monoclinic HAlMo₂O₈ (space group C2/c) — ML-estimated volume per atom: 13.3 Å³
Keep in mind that the ML-estimated atomic volume Ω of Al₂NiLa is 19.87 Å³.